Machine-learning estimates, not calculations

I4/mmm Ba2ZnN2(001) on R-3m RbTmS2(0001) by ML-estimated r2SCAN+rVV10 → work of separation W_sep 0.33 J/m²